Provenance: each value below was estimated by a machine-learned model emulating the named method, and none was calculated or measured. Some random noise has been added.

This section concerns one nitrogen atom in place of a host Si atom sitting between the Cr$_3$Si film and the SiGe(110) surface (remark: an idealized interface), whose interfacial segregation energy (energy at the preferred interface site, taking the semiconductor interior as zero) in ML-predicted DFT (r2SCAN) is -2.47 eV.
For the F_i defect at the Tl (hcp)/Si(001) interface (remark: an idealized interface), the segregation energy (energy change on moving the dopant from inside the semiconductor to its most stable interface site) at the ML-predicted DFT (r2SCAN) level of theory is -2.1 eV.
Question: For the nitrogen interstitial located at the Si(111)/VCoSi (relaxed from COD 8102916) boundary (remark: an idealized interface), what is the segregation energy per dopant atom in ML-predicted DFT (r2SCAN)? Answer: -1.59 eV.
Density functional theory with ML-predicted DFT (r2SCAN) puts the energy of segregation (dopant at the optimal interface site minus dopant in the semiconductor) for interstitial carbon at the interface that Si(001) forms with Y$_5$Ge$_3$ (Mn5Si3 type) (remark: an idealized interface) at about -3.2 eV.
The entry for the Li_i defect at the interface of CaGe on Ge(001) (remark: an idealized interface) records the ML-predicted DFT (r2SCAN) minimum segregation energy (interface minus semiconductor interior, at the most favourable site) as -0.3 eV.
